# Output of a DFT surrogate for materials that may not exist

At the ML-r²SCANh level, MoO3 (P-1) (remark: without LO-TO splitting) shows a highest Γ-point phonon frequency of 1052 cm^-1.

At the ML-r²SCAN+rVV10 level, Ru (0001) bonded to B-terminated Ta$_{2}$B (001) (remark: this method failed a lab check) shows an ideal work of separation of 5.46 J/m^2.

According to ML-r²SCAN+rVV10 with HSE06 band edges, the TiS$_{2}$/1L-SnS$_{2}$ junction (remark: this method failed a lab check) has a Schottky barrier to the conduction band of 0.89 eV.

At the ML-HSE06 level, ZnGaNbRu2O8 (Cmc21) shows a predicted band gap of 1.60 eV.

According to ML-r²SCAN+D3, amorphous germanium-antimony-selenium (20 at.% Ge, 26 at.% Sb and 54 at.% Se) (remark: a learned potential made the glass) has a predicted bandgap energy with band tails omitted of 1.42 eV.

According to ML-r²SCAN+rVV10, Pna21 MgGeN2(010) on Fddd Sc2Se3(001) (remark: this method failed a lab check) has an ideal work of separation of 1.20 J/m^2.

According to ML-HSE06, AsTeI (P3m1) has a predicted band gap of 1.41 eV.

According to ML-r2SCAN, a single B ↔ Mg site swap in ordered Hf$_{0.5}$Ti$_{0.5}$Mg$_{2}$B$_{6}$ (P2$_{1}$/m) (charge: 0) has a total energy change on exchanging the positions of two nearby atoms of 4.55 eV.

At the ML-HSE06 with spin-orbit coupling level, NaNbMo$_{3}$Se$_{6}$S$_{2}$ (P6$_{3}$/mmc) shows a predicted band gap of 1.29 eV.

According to ML-r2SCAN, Hf$_{15}$Se$_{3}$N$_{5}$O$_{2}$ (R$\bar{3}$) has an electrical resistivity at 300 K of 106 μΩ-cm.

According to ML-r²SCAN+rVV10, R3m RbIO$_{3}$ (11$\bar{2}$0) covered by Pnma PtSi (101) (remark: this method failed a lab check) has an ideal work of separation of 1.00 J/m^2.

At the ML-HSE06 level, Li on Sr's site in Sr2(NO3)(OH)3 (P-62m) (remark: further charges may be stable) shows an acceptor level (0/-) above E$_{v}$ of 1.09 eV.